rhombohedral Sr₂MgIr (R3m); ML-DFT (r2SCAN); room-temperature resistivity: 21.6 μΩ·cm
Nb₆C₅/GaN(101̄0) contact; ML-r2SCAN with HSE06 band edges (remark: this method failed a lab check); electron barrier height: 0.71 eV
amorphous Ge6Te60S34; ML-r2SCAN+rVV10 (remark: a learned potential made the glass); formation energy per atom: 0.07 eV atom⁻¹
I4/m Ti5Te4(110) on I-42m Zr3GeO8(001); ML-r2SCAN+rVV10 with HSE06 band edges (remark: this method failed a lab check); electron barrier height: 1.02 eV
Ga₀.₁₂₅Al₀.₈₇₅As/Zn₀.₃₁₂₅Hg₀.₆₈₇₅S heterostructure on GaAs(001); ML-HSE06 + SOC (remark: this method failed a lab check); conduction-band edge of Hg₀.₆₈₇₅Zn₀.₃₁₂₅S above that of Al₀.₈₇₅Ga₀.₁₂₅As: -1.29 eV
tetragonal Ag₁₆Mg₇HgGe₈O₃₂ (I4̄); ML-DFT (r2SCAN); high-frequency relative permittivity: 4.35
amorphous Ti38Sr34Lu18Hf10 oxynitride with 50% N; ML-r2SCAN with HSE06's shift (remark: a learned potential made the glass; this method failed a lab check); estimated optical band gap (Tauc): 3.17 eV
B₀.₄₃La₀.₂₆Na₀.₂₁Zr₀.₁O₁.₃₄ glass; ML-DFT (r2SCAN) (remark: a learned potential made the glass); low-frequency dielectric constant: 12.3
orthorhombic Pd₆Cu₅Ag (Cmmm); ML-DFT (r2SCAN); incompressibility: 167 GPa
rhombohedral Mn₃VSe₈ (R3̄m); ML-r2SCAN+rVV10; formation energy: -0.70 eV atom⁻¹
NiAl(110) [Pm3̄m] on top of V₂GaC(0001) [P6₃/mmc]; ML-r2SCAN+rVV10 (remark: this method failed a lab check); work of separation (WoS): 4.44 J/m2
(110) monoclinic TaV₂MoW₂O₁₇ surface (Pc); ML-DFT (r2SCAN); ionization potential (IP): 8.21 eV
Ga₀.₈₇₅In₀.₁₂₅Sb/Hg₀.₃₁₂₅Zn₀.₃₇₅Mg₀.₃₁₂₅S₀.₆₈₇₅Se₀.₃₁₂₅ heterostructure on InAs(001); ML-HSE06 + SOC (remark: this method failed a lab check); conduction-band edge of Hg₀.₃₁₂₅Zn₀.₃₇₅Mg₀.₃₁₂₅S₀.₆₈₇₅Se₀.₃₁₂₅ above that of In₀.₁₂₅Ga₀.₈₇₅Sb: -0.47 eV
PaN(100) [Fm3̄m]/CuAlTe₂(110) [I4̄2d] Schottky contact; ML-r2SCAN+rVV10 with HSE06 band edges (remark: this method failed a lab check); electron barrier height: 1.22 eV
CoSi₂(111) [Fm3̄m]/Cs₂PbCl₆(111) [Fm3̄m] Schottky contact; ML-r2SCAN+rVV10 with HSE06 band edges (remark: this method failed a lab check); electron barrier height: -0.01 eV
Rb₂PtC₂(101̄0) [P3̄m1] on KErTe₂(0001) [R3̄m]; ML-r2SCAN+rVV10 with HSE06 band edges (remark: 4f levels left out); valence-band edge of Rb₂PtC₂ above that of KErTe₂: 0.35 eV